Estimated by a model fitted to DFT

The Mn_i–H_i pair in alpha-Al2O3 was studied in ML-hybrid DFT (HSE06), where its binding energy of the complex (Fermi energy at mid-gap, energy cost of separating the pair) equals 0.21 eV.
V_Si-mediated Co_Si diffusion in 4H-SiC (space group P63mc, #186) (doubly positive) was studied in estimated DFT (r2SCAN), where its migration barrier equals 4.87 eV.
Within surrogate hybrid DFT (HSE06), the Sn_Ga–Ag_Ga pair in hexagonal GaN (remark: shallow levels aren't counted) is found to have a (+1/0) thermodynamic transition level above the valence band edge of 0.5 eV.
The Na_i–Mn_Ga pair in beta-Ga2O3 was studied in ML-predicted hybrid DFT (HSE06) (remark: shallow levels aren't counted), where its (+3/+2) thermodynamic transition level below the conduction band edge equals 3.97 eV.
Within ML-estimated DFT (r2SCAN), Cd migration by the vacancy mechanism in YOF (space group R-3m) (rhombohedral, on Y's site, paired with a vacancy of Y, charge -4) is found to have a migration barrier of 2.81 eV.
Within ML-estimated hybrid DFT (HSE06), the W_Hf–Cu_Hf pair in baddeleyite-type HfO2 is found to have a binding energy of the complex ((Cu_Hf-W_Hf)′′ from Cu_Hf′′′ + W_Hf^{•}, energy cost of separating the pair) of 1.07 eV.
Within surrogate hybrid DFT (HSE06), V_Cd-mediated Re_Cd diffusion in zinc-blende CdTe (space group F-43m, #216) (doubly negative) is found to have a migration barrier of 1.63 eV.
The N_i–Mn_In pair in zinc-blende InP was studied in ML-estimated hybrid DFT (HSE06), where its binding energy of the complex ((Mn_In-N_i)′ from Mn_In′ + N_i^{×}, energy cost of separating the pair) equals 0.75 eV.
C migration by the vacancy mechanism in ZnTe (space group F-43m) (zinc-blende, on Te's site, paired with a vacancy of Te, charge -2) was studied in ML-DFT (r2SCAN), where its migration barrier equals 2.09 eV.
Interstitial In diffusion in diamond-cubic Si (space group Fd-3m, #227) (triply positive) was studied in ML-estimated DFT (r2SCAN), where its migration barrier equals 1.17 eV.
The Sc_Hf–B_Hf pair in ordered Hf0.5Zr0.5O2 (space group Pc, #7) (chemically ordered alloy) was studied in ML-predicted hybrid DFT (HSE06), where its binding energy of the complex (Fermi energy at the conduction band edge, energy cost of separating the pair) equals -0.25 eV.
Interstitial He diffusion in bcc Nb (space group Im-3m, #229) was studied in ML-predicted DFT (r2SCAN), where its migration barrier equals 0.13 eV.
The Be_Al–Ag_Al pair in wurtzite AlN (space group P63mc, #186) was studied in surrogate hybrid DFT (HSE06), where its binding energy of the complex (neutral defects, energy cost of separating the pair) equals 0.48 eV.
Within ML-estimated hybrid DFT (HSE06), the Li_Mg–Ba_Mg pair in rock-salt MgO (remark: shallow levels aren't counted) is found to have a (+2/+1) thermodynamic transition level above the valence band edge of 0.08 eV.
Within estimated hybrid DFT (HSE06), the W_Ga–Ti_In pair in InGaZnO4 (indium gallium zinc oxide) (space group P2/m, #10) (chemically ordered alloy) (remark: shallow levels aren't counted) is found to have a (+4/+3) thermodynamic transition level above the valence band edge of 1.83 eV.
Within ML-hybrid DFT (HSE06), the H_i–Ca_B pair in c-BAs is found to have a binding energy of the complex ((Ca_B-H_i)′′ from Ca_B′ + H_i′, energy cost of separating the pair) of -0.22 eV.
La migration by the interstitial mechanism in CaF2 (space group Fm-3m) (fluorite-type, charge +3) was studied in surrogate hybrid DFT (HSE06), where its migration barrier equals 3.03 eV.
Within ML-estimated hybrid DFT (HSE06), the Na_i–P_Si pair in low quartz (SiO2) is found to have a binding energy of the complex (neutral defects, energy cost of separating the pair) of 3.72 eV.
Interstitial Br diffusion in tetragonal SnO (space group P4/nmm, #129) (singly positive) was studied in ML-DFT (r2SCAN), where its migration barrier equals 0.74 eV.
Within ML-predicted hybrid DFT (HSE06), the P_Zn–C_O pair in wurtzite ZnO is found to have a binding energy of the complex (neutral defects, energy cost of separating the pair) of 2.53 eV.
Within surrogate DFT (r2SCAN), Au migration by the vacancy mechanism in CoSi2 (space group Fm-3m) (fluorite-type, on Si's site, paired with a vacancy of Si) is found to have a migration barrier of 1.77 eV.
As on O's site next to interstitial K in cubic Y2O3 (space group Ia-3) was studied in ML-hybrid DFT (HSE06) (remark: shallow levels aren't counted), where its (0/-2) thermodynamic transition level below the conduction band edge equals 0.06 eV.
The Cu_i–Cl_O pair in cubic Sc2O3 (space group Ia-3, #206) was studied in surrogate hybrid DFT (HSE06) (remark: shallow levels aren't counted), where its (0/-1) thermodynamic transition level above the valence band edge equals 5.35 eV.
Ga on B's site next to N on B's site in h-BN (space group P63/mmc) was studied in ML-hybrid DFT (HSE06) (remark: shallow levels aren't counted), where its (0/-1) thermodynamic transition level above the valence band edge equals 4.55 eV.